Estimated by a model fitted to DFT

P4/mbm Nb3Si2(111)/R-3m bismuth telluride (0001) junction | ML-estimated r2SCAN+rVV10 (remark: this method failed a lab check: work of separation) | work of separation: 1.9 J/m²
I4/mcm Zr2Ni(101)/P6/mmm CoSn(10-10) junction | ML-estimated r2SCAN+rVV10 | work of separation: 3.43 J/m²
I4/mmm titanium trialuminide (001)/Fm-3m Co2MnSn(100) junction | ML-estimated r2SCAN+rVV10 | work of separation: 4.59 J/m²
Pm-3m SmRh(110)/P4/mmm NbIr(110) junction | ML-estimated r2SCAN+rVV10 | work of separation: 3.77 J/m²